Estimated by a model fitted to DFT

## anatase TiO₂ [I4₁/amd, no. 141], interstitial W (Wᵢ) diffusion, charge state +2
ML-HSE06 hybrid DFT results
migration barrier: 1.81 eV